Properties predicted by machine learning for possibly hypothetical materials (not first-principles results):

We ran ML-r²SCAN+rVV10 on ThTe(110) with a BaNbO3(100) overlayer (remark: this method failed a lab check) and found that its work of separation is 1.89 J/m².
When Mg(0001) with a TiSi(110) overlayer is calculated with ML-r²SCAN+rVV10 (remark: this method failed a lab check), the work of separation is 1.72 J/m².
We ran ML-r²SCAN+rVV10 on P63/mmc Mg(10-11) on P-6m2 MoP(10-10), fit 2 (remark: this method failed a lab check) and found that its work of separation is 2.17 J/m².
When F-43m BN(110) on Fm-3m TiC(100) is calculated with ML-r²SCAN+rVV10 (remark: this method failed a lab check), the work of separation is 1.19 J/m².